Estimates, from a fitted model

ML-estimated index of refraction
Cu3Sb4H8N2O12F4: 1.79
SSb (P21/c): 3.82
NiScO3: 2.91
Ba0.98Fe0.008Al0.002Sn0.97Sc0.04In2O6: 2.03
CsSb0.9Ta0.1WO6: 1.99
Al6.95Ga0.05BN8: 2.09
HfP2O7: 1.62
YbSmS3 (Pnma): 2.76
CaMg(GeO3)2: 1.78
Cu(HS)2: 2.28
LiGaBr4: 1.77
ReGeO4: 2.60
LuSi2TeH9: 2.10
Be3Te2Br2: 2.25
SnBa2O3F2: 1.78
FeTaLiHO5: 2.12
Mn2S7: 2.71
BaSrZnF6: 1.49
Al2Ba3Ge3O12: 1.74
CsIF2: 1.61
TlBaF3: 1.65
Sr3Ge2O7: 1.75
Al2Ba3TeS5: 2.22
Ga4Co3P6H12O30: 1.65